Surrogate-model predictions (not simulated directly)

Crystal & Space group & Method & E_form (SOC) [eV per atom] \\
\hline
CaCd2 & Im-3m, #229 & ML-DFT-r2SCAN & -0.35 \\
YNbB4 & Immm, #71 & ML-DFT-r2SCAN & -0.77 \\
RbAgV2O6 & C2/c & ML-DFT-r2SCAN & -2.17 \\
CaGaIrO6 & P-31c, #163 & ML-DFT-r2SCAN & -1.60 \\